Estimates for ideal, clean interfaces

* PdTe2(0001) on top of YPt3(100): ML-predicted r2SCAN+rVV10 work per unit area to separate the interface into two free surfaces 2.28 J m-2
* Pt(100) on top of Co2AlSi2(11-20): ML-predicted r2SCAN+rVV10 work per unit area to separate the interface into two free surfaces 4.64 J m-2
* Cu(111) on top of KNdS2(10-14): ML-predicted r2SCAN+rVV10 (remark: this method failed a lab check: work of separation) work per unit area to separate the interface into two free surfaces 0.91 J m-2
* Au(110) on top of Ti2InN(0001): ML-predicted r2SCAN+rVV10 work per unit area to separate the interface into two free surfaces 4.03 J m-2
* YbIn(110) on top of PtSi(101): ML-predicted r2SCAN+rVV10 work per unit area to separate the interface into two free surfaces 2.82 J m-2
* Sc(0001)/C-terminated tungsten carbide-structured WC(0001) interface: ML-predicted r2SCAN+rVV10 (remark: this method has passed no lab check, and failed one on pairs that react) reversible work per unit area to separate the interface into two free surfaces 7.85 J m-2
* Fm-3m Fe3Al(100) on Pm-3n V3Si(100): ML-predicted r2SCAN+rVV10 work per unit area to separate the interface into two free surfaces 4.49 J m-2
* RuB2(100) on top of Pt(111): ML-predicted r2SCAN+rVV10 work per unit area to separate the interface into two free surfaces 4.27 J m-2